Machine-learning estimates, not calculations

[surrogate r2SCAN+rVV10] Pm-3m FeNi3(111) on Pbcn MgNb2O6(100) (remark: this method failed a lab check: work of separation): work per unit area to separate the interface into two free surfaces = 0.81 J m⁻²
[surrogate r2SCAN+rVV10] CoGa₃(100) (P4₂/mnm)/ZnTe(100) (F4̄3m) junction (remark: this method failed a lab check: work of separation): work per unit area to separate the interface into two free surfaces = 1.17 J m⁻²
[surrogate r2SCAN+rVV10] I-4 Cu2ZnSnS4(100) on Fm-3m SrO(100): work per unit area to separate the interface into two free surfaces = 0.34 J m⁻²
[surrogate r2SCAN+rVV10] Mo₃B₂(201) (P4/mbm)/ZrTe₂(0001) (P3̄m1) junction: work per unit area to separate the interface into two free surfaces = 1.08 J m⁻²
[surrogate r2SCAN+rVV10] Y(0001) on a BaWO₄(001) substrate (remark: this method failed a lab check: a work of adhesion's change between two substrates): reversible work per unit area to separate the interface into two free surfaces = 1.28 J m⁻²
[surrogate r2SCAN+rVV10] Tl(0001) on a LiTaO₃(112̄0) substrate (remark: this method failed a lab check: a work of adhesion's change between two substrates): reversible work per unit area to separate the interface into two free surfaces = 0.47 J m⁻²
[surrogate r2SCAN+rVV10] Cs₂PbCl₆(100) (Fm3̄m)/CaO₂(001) (I4/mmm) junction: work per unit area to separate the interface into two free surfaces = 0.2 J m⁻²
[surrogate r2SCAN+rVV10] MgAg(110) (Pm3̄m)/4H SiC(101̄0) junction (remark: this method failed a lab check: work of separation): work per unit area to separate the interface into two free surfaces = 2.4 J m⁻²